Estimated by a model fitted to DFT

Formula	Method	Remark	Work of separation [J/m²]
hexagonal TiSe(10-10)/chalcopyrite MgGeAs2(110)	ML-r²SCAN+rVV10	this method failed a lab check: work of separation	0.94
rhombohedral Sb(01-15)/face-centered cubic Ni(100)	ML-r²SCAN+rVV10	-	2.53
Cmmm Ta5B6(010) on P6/mmm AlB2(10-11)	ML-r²SCAN+rVV10	-	3.42
tetragonal TiAl3(112)/cubic LaRh2(110)	ML-r²SCAN+rVV10	-	3.52
CsCl-type VTc(111)/rhombohedral Sb2Te2Se(0001)	ML-r²SCAN+rVV10	this method failed a lab check: work of separation	2.27
Al(111)–rock salt-structured MgO(110) interface	ML-r²SCAN+rVV10	this method failed a lab check: a work of adhesion's change between two substrates	1.89
Cmcm NiB(111) on P4/mbm Nb3B2(100)	ML-r²SCAN+rVV10	-	4.25
Ga(010) on TiO2(001) (anatase structure)	ML-r²SCAN+rVV10	this method failed a lab check: a work of adhesion's change between two substrates	0.7
Fm-3m Rb2O(100) on P63/mmc MoSe2(0001)	ML-r²SCAN+rVV10	-	0.35
P4/mcc NbTe4(111) on Fd-3m HfMo2(111)	ML-r²SCAN+rVV10	-	3.19
face-centered cubic Pt(100)/stannite-type Cu2CdGeTe4(103)	ML-r²SCAN+rVV10	this method failed a lab check: work of separation	2.75
cubic Ge(111)/rhombohedral RbLuSe2(0001)	ML-r²SCAN+rVV10	-	0.38